Estimates for ideal, clean interfaces

ML-estimated r2SCAN+rVV10 gives Pnma Ir2Si(010) on Fd-3m LaRh2(110) a work of separation of 3.94 J/m².
ML-estimated r2SCAN+rVV10 predicts that cubic YZn (100) covered by cubic Laves phase LuIr₂ (100) has a work of separation of 4.12 J/m².
ML-estimated r2SCAN+rVV10 predicts that Ag (111) on top of Si-ended W5Si3-structured W₅Si₃ (110) (remark: this method has passed no lab check, and failed one on pairs that react) has a work of separation of 2.07 J/m².
ML-estimated r2SCAN+rVV10 gives cubic Nb₃Ge (111) covered by rhombohedral PdCoO₂ (0001) a work of separation of 5.1 J/m².